| crystal | symmetry | system | theory | enthalpy of dissolution of the solute from its elemental form [eV] |
|---|---|---|---|---|
| gold | - | dilute Y impurity | ML-r²SCAN | -2.72 |
| palladium | - | dilute Au impurity | ML-r²SCAN | -0.13 |
| tungsten | - | dilute S impurity | ML-r²SCAN | 2.77 |
| niobium metal | P6<sub>3</sub>/mmc, no. 194 | dilute Bi impurity | ML-r²SCAN | -0.09 |
| bismuth | R-3m, no. 166 | dilute Ga impurity | ML-r2SCAN+rVV10 | 0.59 |
| nickel | - | dilute In impurity | ML-r²SCAN | 0.38 |
| aluminum | - | dilute Ca impurity | ML-r²SCAN | 0.26 |
| Pt | Pm-3n | dilute Zr solute | ML-r²SCAN | -4.42 |
| body-centered cubic titanium | - | dilute Ca impurity | ML-r²SCAN | 2.04 |
| antimony | Fd-3m, no. 227 | dilute Al impurity | ML-r²SCAN | 0.12 |
| chromium metal | Im-3m, no. 229 | dilute Mn impurity | ML-r²SCAN | 0.26 |